Within ML-hybrid DFT (HSE06), monoclinic LaBi₃S₆ (P2₁/m, no. 11) is found to have an estimated Eg^dir of 2.08 eV.
orthorhombic Rb₄Ir₂SbP (Amm2, no. 38) was studied in ML-r²SCAN+rVV10, where its estimated Eg^dir equals 0.66 eV.
monoclinic Rb₈Nb₃PtO₉F₉ (P2₁, no. 4) was studied in ML-hybrid DFT (HSE06), where its estimated Eg^dir equals 3.83 eV.
Within ML-hybrid DFT (HSE06), monoclinic K₃Zn₂Cd₇I₂₁ (P2₁/c, no. 14) is found to have an estimated Eg^dir of 3.23 eV.
monoclinic C₆H₄ClHfO (P2₁/c, no. 14) was studied in ML-hybrid DFT (HSE06), where its estimated Eg^dir equals 3.43 eV.
monoclinic K₃SnSb₃ (Cm, no. 8) was studied in ML-hybrid DFT (HSE06), where its estimated Eg^dir equals 0.55 eV.
monoclinic Cs₂LaReN₄ (P2₁, no. 4) was studied in ML-DFT (r2SCAN), where its estimated Eg^dir equals 2.50 eV.
Within ML-DFT (r2SCAN), orthorhombic Mg₂SbN₃ (Cmc2₁, no. 36) is found to have an estimated Eg^dir of 2.00 eV.
Within ML-DFT (r2SCAN), orthorhombic Cs₂HgSnTe₄ (Fddd, no. 70) is found to have an estimated Eg^dir of 1.22 eV.
tetragonal Fr₄RuO₅ (I4, no. 79) was studied in ML-DFT (r2SCAN), where its estimated Eg^dir equals 0.72 eV.
monoclinic TlIn₂AgTeSe₄ (Pm, no. 6) was studied in ML-hybrid DFT (HSE06), where its estimated Eg^dir equals 0.74 eV.
La3Zr2Al2H6F17 (P63/mmc) was studied in ML-hybrid DFT (HSE06), where its estimated Eg^dir equals 6.74 eV.
monoclinic Lu₂SI₄ (Cc, no. 9) was studied in ML-hybrid DFT (HSE06), where its estimated Eg^dir equals 3.60 eV.
orthorhombic Ba₂DyInS₅ (Cmc2₁, no. 36) was studied in ML-r²SCAN+rVV10 (remark: 4f levels left out), where its estimated Eg^dir equals 2.21 eV.
monoclinic MgV₂Ir₃Bi₃ (Cc, no. 9) was studied in ML-hybrid DFT (HSE06), where its estimated Eg^dir equals 0.99 eV.
Within ML-hybrid DFT (HSE06), C15H16BrNO3 (P21) is found to have an estimated Eg^dir of 4.50 eV.
Within ML-hybrid DFT (HSE06), monoclinic Hf₈PHO₁₂ (P2/c, no. 13) is found to have an estimated Eg^dir of 1.30 eV.
cubic Hf₃MoN₆ (Ia3̄, no. 206) was studied in ML-hybrid DFT (HSE06), where its estimated Eg^dir equals 1.38 eV.
orthorhombic SiTa₂O₇ (Cmmm, no. 65) was studied in ML-r²SCAN+rVV10, where its estimated Eg^dir equals 2.62 eV.
orthorhombic Ba₅Mg₂Sb₅F (Cmcm, no. 63) was studied in ML-r²SCAN+rVV10, where its estimated Eg^dir equals 0.36 eV.
Within ML-DFT (r2SCAN), BaY2W4O16 (C2/c) is found to have an estimated Eg^dir of 4.17 eV.
Within ML-DFT (r2SCAN), cubic thallium vanadium sulfide (P4̄3m, no. 215) is found to have an estimated Eg^dir of 2.04 eV.
cubic RbBaPrWO₆ (F4̄3m, no. 216) was studied in ML-hybrid DFT (HSE06) (remark: 4f levels left out), where its estimated Eg^dir equals 3.97 eV.
Within ML-hybrid DFT (HSE06), Mg5B2PN7 (P21) is found to have an estimated Eg^dir of 4.53 eV.